Surrogate-model predictions

bixbyite Sc2O3, C in place of one Sc atom paired with a V_O vacancy
functional: ML-predicted HSE06
remark: shallow levels aren't counted
charge transition level (+3/+1) below the conduction band minimum: 2.15 eV

m-ZrO2, interstitial K next to interstitial Zr
functional: ML-estimated HSE06
remark: shallow levels aren't counted
energy of the +2/+1 transition above the valence band top: 4.24 eV

wurtzite GaN, nearest-neighbour pair of Y occupying one Ga site and F on the N sublattice
functional: surrogate HSE06
Fermi-level-dependent binding energy at the valence band's top: 0.51 eV

diamond cubic Si in Fd-3m, Zn on Si's site next to interstitial Fe
functional: ML-predicted HSE06
remark: shallow levels aren't counted
transition level below conduction band (0/-1): 0.51 eV

HfO2 in Pca21, N on O's site next to interstitial F
functional: ML-HSE06
remark: shallow levels aren't counted
transition level above valence band (0/-2): 2.44 eV

4H-SiC in P63mc, Au_Si substitutional defect in the first coordination shell of the Al-on-C substitution
functional: estimated HSE06
remark: shallow levels aren't counted
ε(+2/+1) above the valence band maximum: 0.21 eV

rutile TiO2, Si atom occupying a Ti site beside a Nb_Ti substitution
functional: surrogate HSE06
remark: shallow levels aren't counted
transition level for +2/+1 relative to the VBM: 0.3 eV

α-Al2O3 in R-3c, Na_Al substitutional defect in the first coordination shell of Ga substituting for Al
functional: estimated HSE06
remark: shallow levels aren't counted
+1/0 charge-state transition energy above the VBM: 0.7 eV

BeO, W in interstitial configuration in charge state +3, wurtzite
functional: ML-HSE06
migration barrier: 2.45 eV

zinc-blende CdTe, Li on Cd's site next to interstitial H
functional: estimated HSE06
binding energy (positive if they attract) (Fermi level at the conduction band's bottom): 0.3 eV

wurtzite AlN in P63mc, substitutional Fe on the Al site directly beside the B_Al substitutional defect
functional: surrogate HSE06
equilibrium binding energy at mid-gap: 0.15 eV

zinc-blende GaAs, B-on-Ga substitution paired with Sc substituting for Ga at nearest-neighbour distance
functional: surrogate HSE06
binding energy when E_F lies at the conduction band's bottom: 0.06 eV

2H-MoS2 in P63/mmc, first-neighbour pair formed by F at an interstitial site and an extra H atom between lattice sites
functional: surrogate HSE06
stabilization energy of the pair in F_i(-1) + H_i(+1) → F_i–H_i(0): 0.95 eV

Ru, vacancy-assisted As on Ru sites (with V_Ru), hcp
functional: ML-estimated r2SCAN
long-range migration barrier: 1.93 eV

HfZrO4, Y_i in charge state +1, ordered ferroelectric
functional: surrogate r2SCAN
activation energy for migration: 1.93 eV

zinc-blende ZnSe, W on the Zn site paired with a Zn vacancy carrying total charge -2
functional: ML-predicted HSE06
kinetic barrier to long-range diffusion: 1.8 eV

cubic GaSb, nearest-neighbor pair of silicon at an antimony site and sulfur replacing an antimony atom
functional: ML-estimated HSE06
neutral complex dissociation energy: 0.94 eV

zinc-blende SiGe, P occupying one Ge site adjacent to one S atom in place of a host Ge atom, an ordered alloy
functional: estimated HSE06
binding energy associated with P_Ge(+1) + S_Ge(0) + e⁻ → P_Ge–S_Ge(0): 0.46 eV

SnO2 in P42/mnm, substitutional Ge on the Sn sublattice diffusing with a Sn vacancy, q = -4, rutile
functional: ML-predicted r2SCAN
migration barrier: 2.27 eV

hexagonal La2O3, complex of tantalum in place of one lanthanum atom and substitutional zirconium on the lanthanum sublattice
functional: estimated HSE06
association energy for Ta_La(+2) + Zr_La(+1) → Ta_La–Zr_La(+3): 0.26 eV

germanium, mobile interstitial Lu in charge state +1
functional: ML-predicted HSE06
rate-limiting migration barrier: 1.66 eV

wurtzite ZnO, N on O's site next to Sc on Zn's site
functional: ML-estimated HSE06
E_B (neutral): 1.89 eV

bixbyite In2O3, extra K atom between lattice sites immediately neighbouring Si at a site normally held by In
functional: ML-estimated HSE06
binding energy evaluated at the host's own trapped hole's level: 0.1 eV

C, mobile interstitial Al in the -1 charge state, diamond-cubic
functional: ML-predicted HSE06
migration enthalpy: 3.59 eV